Estimates for ideal, clean interfaces

| crystal | method | remark | work of separation [J/m²] |
|---|---|---|---|
| Fm-3m Al(100) on R-3 ZnTiO3(0001) | ML-r2SCAN+rVV10 | this method failed a lab check: work of separation | 1.14 |
| Pnma Pt3Ge2(001) on Fddd TiSi2(111) | ML-r2SCAN+rVV10 | - | 2.07 |